Machine-learning estimates, not calculations

When Fm-3m Al(100) on Fd-3m Ge(110) is calculated with ML-predicted r²SCAN+rVV10 (remark: this method failed a lab check: work of separation), the work of interfacial separation is 1.8 J/m².
When FeAl$_{3}$Si$_{2}$(001) deposited on FeSi(100) is calculated with ML-predicted r²SCAN+rVV10 (remark: this method failed a lab check: work of separation), the work of interfacial separation is 4.2 J/m².
We ran ML-predicted r²SCAN+rVV10 on cubic TaN(100) deposited on Rh(100) and found that its work of interfacial separation is 4.7 J/m².
We ran ML-predicted r²SCAN+rVV10 on tetragonal ZrO$_{2}$(100) deposited on BiOBr(001) and found that its work of interfacial separation is 0.3 J/m².